Rough figures, taken from calculations and perturbed at random.

For the change in n-type Schottky barrier height of interstitial Sb in the amorphous film of an a-Ti0.50Si0.50/Si contact (site 1, 4 Ti and 5 Si neighbors, sample 23), approximate r2SCAN (VASP, relaxed, k points: 4, spin orbit: False) yields about -0.18 eV.
According to approximate r2SCAN (VASP, unrelaxed), the change in n-type Schottky barrier height for the Si/amorphous Ti0.50Si0.50 interface (sample 7) with Sb in place of Si at site 3 of layer 1 (neighboring atoms: 4 Ti and 2 Si) equals about -0.2 eV.
Estimated change in n-type Schottky barrier height for Al substituting for Si on the film side of the interface between Si and amorphous Ti0.50Si0.50 (sample 6, site 5, coordinated by 6 Ti and 2 Si) (approximate r2SCAN (VASP, relaxed)): about 0.0 eV.
Next is P for Si in plane 2 (site 2, with 1 Co and 4 Si as neighbours) at a contact of amorphous Co0.50Si0.50 on Si, sample 1, where approximate HSE06+SOC puts the change in n-type Schottky barrier height at -0.14 eV.
